Estimated by a model fitted to DFT

At the ML-predicted HSE level, Hf on Zr's site next to interstitial Li in monoclinic ZrO2 [P21/c] shows an E_b (Fermi level at the host's own trapped hole's level, positive = bound) of 0.01 eV.
At the ML-estimated HSE level, the Ag_Si-Li_i associate in 3C-SiC [F-43m, #216] shows an E_b (n-type limit, E_F = E_c, positive = bound) of 2.16 eV.
At the estimated HSE level, Cl on N's site next to W on Ga's site in wurtzite GaN [P63mc] (remark: shallow levels aren't counted) shows an E(+2/+1) - E_VBM of 2.81 eV.
According to surrogate HSE, the In_Al-Be_i associate in α-Al2O3 [R-3c, #167] has an E_b (In_Al⁻¹ + Be_i⁰ -> (In_Al-Be_i)⁻¹, positive = bound) of 1.15 eV.
According to ML-predicted HSE, the Li_i-Sb_i associate in gallium antimonide (GaSb) has an E_b (Li_i⁺¹ + Sb_i⁰ -> (Li_i-Sb_i)⁺¹, positive = bound) of 0.29 eV.
At the ML-estimated r²SCAN level, Va_Ge-mediated Ta_Ge diffusion in Ge (q=0) shows a migration barrier of 1.51 eV.
At the ML-estimated HSE level, the Sn_Mo-O_i associate in molybdenite (MoS2) [P63/mmc, #194] (remark: shallow levels aren't counted) shows an E_CBM - E(-1/-2) of 0.7 eV.
According to ML-HSE, the Pd_Si-C_i associate in Si has an E_b (Pd_Si⁻¹ + C_i⁰ -> (Pd_Si-C_i)⁻¹, positive = bound) of 1.71 eV.